Estimates, from a fitted model

Columns: ML-estimated hardness [GPa]; ML-estimated thermal conductivity λ [W/(m K)]; ML-estimated elastic modulus [GPa]; ML-estimated Debye temperature [K]; ML-estimated highest phonon frequency [cm⁻¹]
Ga$_2$CaSiSe$_6$ is 4.09 0.79 53 230 450
Ag$_4$Rh$_2$Tb$_5$ is 2.95 21 75 199 170
Cu$_3$VSm$_3$Sr$_3$S$_{11}$ is 2.95 0.9 80 288 350
CoMnNd$_2$O$_6$ (No. 14) is 9.3 2.6 173 415 630
BrLiO$_3$ is 2.56 1.4 48.0 322 820
B2InFe2 is 8.2 13 220 479 800
HfFSn is 4.46 15 114 262 320
Mn$_{1.862}$P$_2$Rh$_5$Ge$_{0.798}$ is 6.7 5.8 203 307 370
W$_2$N (ditungsten nitride) is 15.8 28 385 405 560
Cu$_{0.97}$P$_{0.03}$ is 3.48 180 134 342 280
Ta$_{0.61}$V$_{0.39}$C is 33.2 25 503 659 700
CuRhYbSe$_3$ is 2.49 1.2 69 203 230
Pd$_3$Se$_4$ is 2.13 7.7 57 211 230
Bi$_2$Cd$_2$Te$_2$S$_3$ is 0.80 0.57 47.0 180 250
SrDyAgS3 is 2.24 1.2 80 263 270
Mn$_{2.527}$Fe$_{0.133}$Rh$_5$C$_2$ is 6.0 13 213 350 530